Machine-learning estimates for possibly hypothetical materials:

ML-r²SCAN and r²SCAN+rVV10 gives BaNdAgSe3 in Cmcm, #63 a lattice contribution to the static dielectric constant of 8.
ML-r²SCAN+U and HSE06 gives Cu8Ge7N2O27 in P63mc, #186 a lattice contribution to the static dielectric constant of 5.
ML-r²SCAN and r²SCAN+rVV10 gives K2SnAs2 in Ibam, #72 a lattice contribution to the static dielectric constant of 4.5.
ML-r²SCAN and r²SCAN+rVV10 predicts that antimony trioxide (Sb2O3) in Pnma, #62 has a lattice contribution to the static dielectric constant of 37.
ML-PBEsol+U predicts that YIrSbO6 in P312, #149 has a lattice contribution to the static dielectric constant of 9.
ML-DFT (r2SCAN) gives Ti2PoO6 in Pnma, #62 a lattice contribution to the static dielectric constant of 70.
ML-DFT (r2SCAN) gives CaMnOSe in Pca21, #29 a lattice contribution to the static dielectric constant of 6.
ML-DFT (r2SCAN) predicts that MgAl4O7 in C2/c, #15 has a lattice contribution to the static dielectric constant of 6.
ML-DFT (r2SCAN) gives potassium hydroxide (KOH) in P21/c, #14 a lattice contribution to the static dielectric constant of 5.
ML-DFT (r2SCAN) predicts that CsAlTiO4 in F-43m, #216 has a lattice contribution to the static dielectric constant of 5.
ML-r²SCAN+rVV10 and PBEsol gives Tb2Br5 in P21/m, #11 a lattice contribution to the static dielectric constant of 3.4.
ML-DFT (r2SCAN) predicts that SrP2N4 in Cc, #9 has a lattice contribution to the static dielectric constant of 7.
ML-r²SCAN+U and HSE06 predicts that SrLa2CrO6 in P-1, #2 has a lattice contribution to the static dielectric constant of 24.
ML-r²SCAN+U and HSE06 predicts that Mn2HfV2O6 in Pnma, #62 has a lattice contribution to the static dielectric constant of 10.
ML-r²SCAN and HSE06 predicts that Sr3NiO6 in Cmc21, #36 has a lattice contribution to the static dielectric constant of 7.
ML-DFT (r2SCAN) gives ordered Al0.5Ga0.5P in P-4m2, #115 a lattice contribution to the static dielectric constant of 2.2.
ML-DFT (r2SCAN) gives dipotassium cyanurate (K2C3O3N3H) in Cmcm, #63 a lattice contribution to the static dielectric constant of 3.4.
ML-r²SCAN and r²SCAN+rVV10 gives Ba2Ca3Mg2SbP5 in C2 a lattice contribution to the static dielectric constant of 9.
ML-DFT (r2SCAN) gives Mn2SiSe3 in Cmc21, #36 a lattice contribution to the static dielectric constant of 3.2.
ML-DFT (r2SCAN) predicts that AgCrTeO6 in Cc has a lattice contribution to the static dielectric constant of 7.
ML-DFT (r2SCAN) gives Na3Al3Sb4 in I-43d, #220 a lattice contribution to the static dielectric constant of 8.
ML-DFT (r2SCAN) predicts that AgBaBS3 in P21/c has a lattice contribution to the static dielectric constant of 7.
ML-DFT (r2SCAN) predicts that LiGdO2 in I41/amd, #141 has a lattice contribution to the static dielectric constant of 21.
ML-DFT (r2SCAN) predicts that CaSnTe2 in Pnma, #62 has a lattice contribution to the static dielectric constant of 22.
ML-r²SCAN and r²SCAN+rVV10 predicts that C22H32Na2O16 in P-1, #2 has a lattice contribution to the static dielectric constant of 1.6.
ML-DFT (r2SCAN) gives SrCaIn4O8 in P4mm a lattice contribution to the static dielectric constant of 14.
ML-r²SCAN and r²SCAN+rVV10 gives ordered CdGeAs0.5P1.5 in C2, #5 a lattice contribution to the static dielectric constant of 2.3.
ML-DFT (r2SCAN) predicts that BSbAs2SeO8 in P-1, #2 has a lattice contribution to the static dielectric constant of 5.
ML-r²SCAN and r²SCAN+rVV10 predicts that MgCd7Te8 in F-43m has a lattice contribution to the static dielectric constant of 2.8.
ML-DFT (r2SCAN) predicts that Sr5V2B4TeO19 in C2/c, #15 has a lattice contribution to the static dielectric constant of 8.
ML-r²SCAN and r²SCAN+rVV10 predicts that hafnium oxydifluoride (HfOF2) in Pca21, #29 has a lattice contribution to the static dielectric constant of 10.
ML-r²SCAN+U and HSE06 predicts that NaLiNi(PO4)F in P21/c has a lattice contribution to the static dielectric constant of 4.5.